Estimated by a model fitted to DFT

## trigonal HfS$_{2}$(0001)/orthorhombic Cu$_{2}$ZnSiS$_{4}$(010) interface
estimated r²SCAN+rVV10 results
work of separation: 0.37 J/m²

## rhombohedral BaSiF$_{6}$(10$\bar{1}$0)/tetragonal BaS$_{3}$(001) interface
estimated r²SCAN+rVV10 results
work of separation: 0.43 J/m²